ML estimates for real and hypothetical materials (not simulated directly)

Compound, Functional, Remark, Result
GaSb–a-SiZrO4 interface, ML-r²SCAN with hybrid band edges, a learned potential made the glass; this method failed a lab check, conduction band lineup (SiZrO4 measured from GaSb) 2.61 eV
4H-SiC–a-Ti0.7Al0.3O1.85 interface, ML-r²SCAN with hybrid band edges, a learned potential made the glass; this method failed a lab check, conduction band lineup (Ti0.7Al0.3O1.85 measured from 4H-SiC) -0.23 eV
1L WS2–a-ScO0.33N0.78 interface, ML-r²SCAN with hybrid band edges, a learned potential made the glass; this method failed a lab check, conduction band lineup (Sc1O0.33N0.78 measured from WS2) 1.35 eV
4H-SiC–a-Ti0.9P0.1O2.05 interface, ML-r²SCAN with hybrid band edges, a learned potential made the glass; this method failed a lab check, conduction band lineup (Ti0.9P0.1O2.05 measured from 4H-SiC) -0.16 eV
1L WS2–a-Ta2O5 interface, ML-r²SCAN with hybrid band edges, a learned potential made the glass; this method failed a lab check, conduction band lineup (Ta2O5 measured from WS2) 0.65 eV
GaN–a-Al0.8Er0.2O1.29N0.14 interface, ML-r²SCAN with hybrid band edges, a learned potential made the glass; this method failed a lab check; 4f levels left out, conduction band lineup (Al0.8Er0.2O1.29N0.14 measured from GaN) 2.12 eV
GaN–a-P0.7Si0.3O2.35 interface, ML-r²SCAN with hybrid band edges, a learned potential made the glass; this method failed a lab check, conduction band lineup (P0.7Si0.3O2.35 measured from GaN) 4.69 eV
amorphous Sn0.5Ta0.5O1.93N0.21 on 4H-SiC, ML-r²SCAN with hybrid band edges, a learned potential made the glass; this method failed a lab check, conduction band lineup (Sn0.5Ta0.5O1.93N0.21 measured from 4H-SiC) -0.35 eV
GaN–a-Hf0.6Ti0.4O2 interface, ML-r²SCAN with hybrid band edges, a learned potential made the glass; this method failed a lab check, conduction band lineup (Hf0.6Ti0.4O2 measured from GaN) 1.13 eV
4H-SiC–a-Al0.9B0.1O1.5 interface, ML-r²SCAN with hybrid band edges, a learned potential made the glass; this method failed a lab check, conduction band lineup (Al0.9B0.1O1.5 measured from 4H-SiC) 1.11 eV
amorphous Hf0.7Y0.3O1.59Sn0.18 on 4H-SiC, ML-r²SCAN with hybrid band edges, a learned potential made the glass; this method failed a lab check, conduction band lineup (Hf0.7Y0.3O1.59Sn0.18 measured from 4H-SiC) 0.12 eV
amorphous Sr0.8Zr0.2O1.2 on monolayer WS2, ML-r²SCAN with hybrid band edges, a learned potential made the glass; this method failed a lab check, conduction band lineup (Sr0.8Zr0.2O1.2 measured from WS2) 3.06 eV
3C-SiC–a-Si0.8Ga0.2O1.63N0.18 interface, ML-r²SCAN with hybrid band edges, a learned potential made the glass; this method failed a lab check, conduction band lineup (Si0.8Ga0.2O1.63N0.18 measured from 3C-SiC) 2.75 eV
GaN–a-Si0.8Lu0.2O1.38N0.35 interface, ML-r²SCAN with hybrid band edges, a learned potential made the glass; this method failed a lab check, conduction band lineup (Si0.8Lu0.2O1.38N0.35 measured from GaN) 3.11 eV
amorphous Hf0.9Si0.1O2 on 4H-SiC, ML-r²SCAN with hybrid band edges, a learned potential made the glass; this method failed a lab check, conduction band lineup (Hf0.9Si0.1O2 measured from 4H-SiC) 1.08 eV
1L WS2–a-Hf0.8Al0.2O1.9 interface, ML-r²SCAN with hybrid band edges, a learned potential made the glass; this method failed a lab check, conduction band lineup (Hf0.8Al0.2O1.9 measured from WS2) 1.94 eV
GaP–a-B0.6Si0.4O1.24N0.31 interface, ML-r²SCAN with hybrid band edges, a learned potential made the glass; this method failed a lab check, conduction band lineup (B0.6Si0.4O1.24N0.31 measured from GaP) 3.50 eV
amorphous ScSmO3 on 4H-SiC, ML-r²SCAN with hybrid band edges, a learned potential made the glass; this method failed a lab check; 4f levels left out, conduction band lineup (ScSmO3 measured from 4H-SiC) 0.18 eV
1L MoSe2–a-Nd2O3 interface, ML-r²SCAN with hybrid band edges, a learned potential made the glass; this method failed a lab check; 4f levels left out, conduction band lineup (Nd2O3 measured from MoSe2) 3.04 eV
3C-SiC–a-Ge0.8Sc0.2O1.9 interface, ML-r²SCAN with hybrid band edges, a learned potential made the glass; this method failed a lab check, conduction band lineup (Ge0.8Sc0.2O1.9 measured from 3C-SiC) 1.00 eV
Si–a-Ho0.8Sc0.2O1.5 interface, ML-r²SCAN with hybrid band edges, a learned potential made the glass; this method failed a lab check; 4f levels left out, conduction band lineup (Ho0.8Sc0.2O1.5 measured from Si) 1.62 eV
1L WS2–a-Lu2O3 interface, ML-r²SCAN with hybrid band edges, a learned potential made the glass; this method failed a lab check, conduction band lineup (Lu2O3 measured from WS2) 2.80 eV
amorphous Y0.7Hf0.3O1.65 on monolayer MoSe2, ML-r²SCAN with hybrid band edges, a learned potential made the glass; this method failed a lab check, conduction band lineup (Y0.7Hf0.3O1.65 measured from MoSe2) 2.89 eV
4H-SiC–a-NbTbO4 interface, ML-r²SCAN with hybrid band edges, a learned potential made the glass; this method failed a lab check; 4f levels left out, conduction band lineup (NbTbO4 measured from 4H-SiC) -0.25 eV